Values estimated by a neural network for possibly hypothetical materials (not first-principles results):

ML-DFT (r2SCAN) run on Tb2V6As5PAu2 in Pmm2 finished: solar absorptance αs (opaque) = 50.7 %
ML-DFT (r2SCAN) run on Pd2ZnIn2 in P-3m1 finished: solar absorptance αs (opaque) = 36.6 %
ML-DFT (r2SCAN) run on Sr2YAl4Sb3 in P-4m2 finished: solar absorptance αs (opaque) = 48.4 %
ML-DFT (r2SCAN) run on LaRhAuAl2 in P4/nmm finished: solar absorptance αs (opaque) = 39.8 %
ML-DFT (r2SCAN) run on Ti6Zn2Fe14Cu15Rh3 in Pbam finished: solar absorptance αs (opaque) = 38.2 %
ML-DFT (r2SCAN) run on Ag3Ge3Sb12Cl10 in R-3m finished: solar absorptance αs (opaque) = 67.8 %
ML-DFT (r2SCAN) run on Sr6HfZrAg10As3 in P-3m1 finished: solar absorptance αs (opaque) = 49.3 %
ML-DFT (r2SCAN) run on CaCu in P-3 finished: solar absorptance αs (opaque) = 29.2 %
ML-DFT (r2SCAN) run on La3YSn in C2/m finished: solar absorptance αs (opaque) = 38.5 %
ML-r2SCAN+rVV10 run on La2ZnFe3BiPt in Pmm2 finished: solar absorptance αs (opaque) = 45.6 %
ML-DFT (r2SCAN) run on Rh4Ga13 in C2/m finished: solar absorptance αs (opaque) = 43.1 %
ML-r2SCAN+rVV10 run on Tl8Bi5B2Sb2 in Cmmm finished: solar absorptance αs (opaque) = 31.7 %
ML-DFT (r2SCAN) run on Y2Pt16Ga in R3m finished: solar absorptance αs (opaque) = 33.6 %
ML-r2SCAN+rVV10 run on Ta3MoTe2Se2S4 in P3m1 finished: solar absorptance αs (opaque) = 67.6 %
ML-DFT (r2SCAN) run on Ca8Pd3W2 in P31 finished: solar absorptance αs (opaque) = 42.9 %
ML-DFT (r2SCAN) run on UPS in I4/mmm finished: solar absorptance αs (opaque) = 53.8 %